- tantalum zirconium hafnium aluminum oxide glass (Ta₀.₇Zr₀.₁₂Hf₀.₁Al₀.₀₈O₂.₃₁): ML-r²SCAN+rVV10 (remark: a learned potential made the glass) average coordination number of the cations 5.7
- magnesium silicon phosphorus oxide glass (Mg₀.₄₆Si₀.₄₁P₀.₁₃O₁.₆₀₅): ML-r²SCAN+rVV10 (remark: a learned potential made the glass) average coordination number of the cations 4.4
- Si₃₇.₃Ca₃.₂O₂₂.₆N₃₆.₉ glass: ML-r²SCAN+rVV10 (remark: a learned potential made the glass) average coordination number of the cations 4.2
- indium gallium bismuth zinc oxide glass (In₀.₆₆Ga₀.₂₁Bi₀.₀₇Zn₀.₀₆O₁.₄₇): ML-r²SCAN+rVV10 (remark: a learned potential made the glass) average coordination number of the cations 5.3
- amorphous Sn57Se23Te20 oxide: ML-r²SCAN+rVV10 (remark: a learned potential made the glass) average coordination number of the cations 5.1
- Hf₃₃.₁Si₅.₄O₃₀.₈N₃₀.₈ glass: ML-r²SCAN+rVV10 (remark: a learned potential made the glass) average coordination number of the cations 5.7
- amorphous Sr64Ba36 oxynitride with 33% N: ML-r²SCAN+rVV10 (remark: a learned potential made the glass) average coordination number of the cations 5.0
- zirconium titanium phosphorus oxide glass (Zr₀.₄₅Ti₀.₄₃P₀.₁₂O₂.₀₆): ML-r²SCAN+rVV10 (remark: a learned potential made the glass) average coordination number of the cations 5.8
- Si₂₂.₁Ca₁₈.₈O₅₁.₄N₇.₇ glass: ML-r²SCAN+rVV10 (remark: a learned potential made the glass) average coordination number of the cations 5.0
- amorphous Zr68Mg32 oxynitride with 32% N: ML-r²SCAN+rVV10 (remark: a learned potential made the glass) average coordination number of the cations 5.6
- germanium lead titanium scandium oxide glass (Ge₀.₄₁Pb₀.₂₃Ti₀.₂₂Sc₀.₁₄O₁.₇): ML-r²SCAN+rVV10 (remark: a learned potential made the glass) average coordination number of the cations 5.0
- GeO2-Al2O3-La2O3 glass (14.8 mol% Al2O3 and 14.2 mol% La2O3, balance GeO2): ML-r²SCAN+rVV10 (remark: a learned potential made the glass) average coordination number of the cations 5.0
- titanium tantalum lanthanum oxide glass (Ti₀.₅₉Ta₀.₃₁La₀.₁O₂.₁₀₅): ML-r²SCAN+rVV10 (remark: a learned potential made the glass) average coordination number of the cations 5.9
- silicon sodium phosphorus aluminum oxide glass (Si₀.₆₂Na₀.₂₂P₀.₁₃Al₀.₀₃O₁.₇₂): ML-r²SCAN+rVV10 (remark: a learned potential made the glass) average coordination number of the cations 4.3
- (Al₀.₅₂B₀.₄₈)₂O₃ glass: ML-r²SCAN+rVV10 (remark: a learned potential made the glass) average coordination number of the cations 3.9
- silicon zirconium aluminum oxide glass (Si₀.₄₆Zr₀.₂₉Al₀.₂₅O₁.₈₇₅): ML-r²SCAN+rVV10 (remark: a learned potential made the glass) average coordination number of the cations 4.7